These notes report only estimates from a machine-learned model of what the named methods would give, not calculations or measurements. Some random noise has been added.

Here the E_bind (neutral pair from neutral constituents, isolated defects minus complex) for a nearest-neighbor Crᵢ–Be_Si pair in zinc-blende Si₀.₅Ge₀.₅ (alloy in an ordered configuration) is given by estimated HSE06 as 2.06 eV.
For the overall cluster binding energy (all species neutral, positive when more stable than the fully separated parts) of a vacant site bordered by two B and one P in substitutional positions in α-germanium, estimated HSE06 yields about 1.7 eV.
What does estimated HSE06 give for the trapping energy (energy released when the neutral cluster binds one more neutral interstitial) of the carbon interstitial added to the vacancy-dopant cluster Mg2V in Ge? 3.9 eV.
Estimated HSE06 | the oxygen–sodium complex (O_{Si}–Na_{i}) in zincblende SiGe (#216, compositionally ordered alloy) | binding energy (positive if they attract) (between neutral defects) | about 1.8 eV
The estimated HSE06 number for the total complex binding energy (summed formation energies of the neutral constituents minus that of the neutral cluster) of the BAl2V complex in diamond-cubic Ge (Fd-3m) is 0.9 eV.
This section concerns the defect in silicon made by adding an interstitial chromium atom to a dopant-vacancy complex of composition Zn3V, whose sequential binding energy (energy with which the preformed neutral cluster holds one further neutral interstitial) in estimated HSE06 is about 1.9 eV.
Here the complex binding energy for neutral pair from neutral constituents (> 0 is attractive) for a defect pair of substitutional Ta and an interstitial O atom in α-Ge is given by estimated HSE06 as 2.16 eV.
System: a pair made of the Ru interstitial and Co at the Si position in zinc-blende Si0.5Ge0.5 (F-43m, compositionally ordered alloy); functional: estimated HSE06; pair binding energy (neutral defects, isolated defects minus complex): 2.0 eV.
